Surrogate-model predictions for real and hypothetical materials.

formula & symmetry & case & theory & remark & result \\
\hline
SnGeTe2 & P21/m & interstitial Sn & ML-r2SCAN with HSE06 band edges & further charges may be stable & transition level above valence band (+1/0) 0.4 eV \\
NaW3Cl9 & P-31m & - & ML-r2SCAN+U & - & bulk modulus 13 GPa \\